{"compound": "FrSi2", "space_group": "C2/m, #12", "method": "ML-r2SCAN+rVV10", "effective mass of holes [m_0]": 0.99}
{"compound": "Y2HfBaO6", "space_group": "Amm2, #38", "method": "ML-r2SCAN meta-GGA", "effective mass of holes [m_0]": 2.21}
{"compound": "InYH12Br6N4", "space_group": "P4/mmm, #123", "method": "ML-r2SCAN+rVV10", "effective mass of holes [m_0]": 1.94}
{"compound": "YInO3", "space_group": "Pnma", "method": "ML-r2SCAN+U", "effective mass of holes [m_0]": 1.71}
{"compound": "Fe5Ga2NaRb6Br18", "space_group": "P-1, #2", "method": "ML-r2SCAN+U+rVV10", "effective mass of holes [m_0]": 10.0}
{"compound": "Rb2Ca3Ag4Se6", "space_group": "Pm", "method": "ML-r2SCAN meta-GGA", "effective mass of holes [m_0]": 0.71}
{"compound": "Cr2RaO7", "space_group": "C2/c, #15", "method": "ML-r2SCAN meta-GGA", "effective mass of holes [m_0]": 14.1}
{"compound": "Ta3CsO8", "space_group": "Cmcm, #63", "method": "ML-r2SCAN meta-GGA", "effective mass of holes [m_0]": 4.5}
{"compound": "Cu2CdI4", "space_group": "P-42m", "method": "ML-r2SCAN+rVV10, without spin-orbit coupling, averaged at 300 K, over all directions", "direction-averaged hole mass [m_0]": 1.33}
{"compound": "CsCdPO4", "space_group": "P21", "method": "ML-r2SCAN meta-GGA", "effective mass of holes [m_0]": 7.6}
{"compound": "C12Li9ClF2O4Se", "space_group": "Cc", "method": "ML-r2SCAN+rVV10", "effective mass of holes [m_0]": 5.6}
{"compound": "Be9V3Co4O24", "space_group": "P1", "method": "ML-r2SCAN+U", "effective mass of holes [m_0]": 9.0}